Estimates, from a fitted model

# ML-estimated melting point [kelvins]; ML-estimated volume per atom [Å³ per atom]; ML-estimated Debye characteristic temperature [K]; ML-estimated formation enthalpy [eV/atom]; ML-estimated bulk modulus [GPa]
Rb3EuCl6 = 979 35 153 -2.35 16
HfCu3 = 1384 14.1 287 -0.17 130
XeCl2 = 297 35 117 -0.16 7.7
ClTe = 447 31 145 -0.36 16
Sc0.43Zr0.1F3.57 = 356 15.1 244 -2.18 13
Co2PtPb4 = 916 20 176 -0.01 90
MoSr2O5 = 1706 14.8 367 -2.81 70
MnZnAg2O4 (I-42m, tetragonal) = 1281 12.2 291 -1.20 120
InCl3 = 681 27 166 -1.40 13
Ce3Te5 = 1840 32 195 -1.68 55
NbCu2 = 1419 13.7 381 -0.03 170
Rb2CdSiS4 = 1146 28 195 -1.21 24
Cs3NdAg2Pb4Br16 = 731 34 116 -1.33 15
Nd3Au4Sn4 = 1506 23 221 -0.76 90
Li2SnCoSe4 = 1034 24 223 -0.78 35
SrPt2Al = 1734 21 225 -0.94 100